Formula  Symmetry  Case  Functional  Remark  Result
Mo(100) deposited on YB12(111)  -  -  ML-r²SCAN+rVV10  this method failed a lab check  W_sep 5.97 J m-2
PdHf3Se6  P63cm  -  ML-r²SCAN+rVV10  -  bulk modulus 59 GPa
CdSe0.6875S0.3125/Ga0.25Al0.75Sb grown on GaSb(001)  -  -  ML-HSE06 + spin-orbit coupling  this method failed a lab check  CBM of the second layer relative to the first layer 1.23 eV
P4Te6  P21/m, #11  -  ML-r²SCAN+rVV10  -  hole effective mass 0.285 m0
AgP3O9  C2221, #20  -  ML-r²SCAN  -  r2SCAN high-frequency relative permittivity 5.28
W5Si3(100)/Ba2OTe(001) Schottky contact  -  -  ML-r²SCAN+rVV10 with HSE06 band edges  this method failed a lab check  Schottky barrier Φn 0.64 eV
Y3Cu7Si3AgGe4  P4/mmm, #123  -  ML-r²SCAN  -  bulk modulus 116 GPa
Cr2In3S7  F-43m, #216  -  ML-r²SCAN+rVV10  without LO-TO splitting  highest phonon wavenumber at q = 0 (without LO–TO splitting) 350 cm⁻¹
Cr5V6O16  R-3m, #166  -  ML-r²SCAN+U  -  modulus of elasticity in shear 92 GPa
NiCdF4  C2/c  (100) surface  ML-r²SCAN+U  -  ionization potential 7.85 eV
interface between Ni2Ga3 and c-BN(110)  -  -  ML-r²SCAN with HSE06 band edges  this method failed a lab check  Schottky barrier Φn 2.56 eV
Be6Si2P7Br10N15  P-1, #2  -  ML-r²SCAN+rVV10  -  estimated band gap 4.17 eV
Rb2AgIn2GaTe6  C2/c, #15  temperature: 300  ML-r²SCAN  -  κL (avg., isotopically pure, 300 K, r2SCAN-BTE) 0.267 W m⁻¹ K⁻¹
Sr2SnS4(100) grown on PbSe(110)  -  -  ML-r²SCAN+rVV10 with HSE06 band edges  -  VBM of the film relative to the substrate -1.81 eV
C2/m Nb2Se(100) on Pm-3m BaZrO3(100)  -  -  ML-r²SCAN+rVV10 with HSE06 band edges  this method failed a lab check  Schottky barrier Φn 1.05 eV
Zr8Ga4Sb4PdPt7  I-42d, #122  -  ML-r²SCAN  -  high-frequency relative permittivity 16.9
In4Se3S  Cm  -  ML-r²SCAN+rVV10  -  modulus of elasticity in shear 14.8 GPa
BiCl2F(1 0 7) slab  Immm, #71  -  ML-r²SCAN+rVV10  -  E_surf 0.20 J m-2
Sn (tin)  I41/amd, #141  dilute Ga impurity  ML-r²SCAN  -  solution enthalpy referenced to the pure solute element 0.26 eV
Ti2NbSn  Fm-3m, #225  -  ML-r²SCAN  -  ωp 3.55 eV
Ta6Nb4Ga2C3N7  P-3m1, #164  -  ML-r²SCAN  -  estimated band gap 0.00 eV
Gd3BiO3(100) deposited on TeO3(0001)  -  -  ML-r²SCAN+rVV10  this method failed a lab check  W_sep 4.17 J m-2
interface between PdBi2 and O-terminated diamond(001)  -  -  ML-r²SCAN with HSE06 band edges  this method failed a lab check  Schottky barrier Φn 2.93 eV
HfAl3 on CdSe(10-10)  -  -  ML-r²SCAN  -  interfacial energy γ 0.68 J m-2
amorphous Dy0.7Be0.3O1.35 deposited on SiGe  -  -  ML-r²SCAN with hybrid band edges  a learned potential made the glass; this method failed a lab check; 4f levels left out  CBM of the insulator relative to the semiconductor 2.31 eV
melt-quenched amorphous GaGeTeSe (atomic ratio Ga:Ge:Te:Se = 39:10:7:44)  -  -  ML-r²SCAN+rVV10  a learned potential made the glass  elastic modulus (E) 42.2 GPa
Mg4P6N12S  I-43m, #217  Si substitutional on N (Si_N)  ML-r²SCAN with HSE06 band edges  further charges may be stable  acceptor ionization energy (0/-1) 4.03 eV
melt-quenched amorphous Ge–La–Ta–O–N (27.6 at.% Ge, 7.6 at.% La, 2.6 at.% Ta, 40.4 at.% O and 21.8 at.% N)  -  -  an ML model of a learned potential  -  mass density (ρ) 4.97 g/cm^3
Mg2RhP  P63/mmc  -  ML-r²SCAN  without LO-TO splitting  highest phonon wavenumber at q = 0 (without LO–TO splitting) 366 cm⁻¹
Sc(0001) contact to 1L MoSSe (Se side down)  -  -  ML-r²SCAN+rVV10 with HSE06 band edges  this method failed a lab check  Schottky barrier Φn 0.68 eV
AgPt2Se3  P-3m1, #164  300 K  ML-r²SCAN  -  κL (isotopically pure) 2.02 W m⁻¹ K⁻¹
AlP0.4375As0.5625/Ga0.4375Al0.5625P grown on InAs0.125P0.875(001)  -  -  ML-HSE06 + spin-orbit coupling  this method failed a lab check  CBM of the second layer relative to the first layer -0.06 eV